# Neural-network predictions for known or invented materials (not simulated directly)

formula, symmetry, theory, lowest photon energy with direct absorption coefficient α_dir ≥ 10 μm⁻¹ [eV]
tetragonal ZnPt₄P₈, "I4₁/a, #88", ML-r2SCAN shifted to the HSE06 gap, 1.8